Output of a DFT surrogate for materials that may not exist (not first-principles results)

ML-DFT (r2SCAN) run on Zr2Sc3Sn5Ir5Rh5 (No. 216) finished: bulk modulus = 183 GPa
ML-DFT (r2SCAN) run on intermetallic BaLaIn4 (No. 71) finished: bulk modulus = 42.5 GPa
ML-DFT (r2SCAN) run on Zr8Ti12Au5 (P-62m) finished: bulk modulus = 123 GPa
ML-DFT (r2SCAN) run on H2Ru3Rh3 (No. 4) finished: bulk modulus = 292 GPa
ML-r2SCAN+U run on Mn5Co2PO13F2 (C2/m) finished: bulk modulus = 153 GPa
ML-DFT (r2SCAN) run on pyrochlore Cd2Ru2O7 finished: bulk modulus = 183 GPa
ML-DFT (r2SCAN) run on Sc5N4Mg (P63/mmc) finished: bulk modulus = 134 GPa
ML-DFT (r2SCAN) run on Sr2Ca6Co (P-4m2) finished: bulk modulus = 16.6 GPa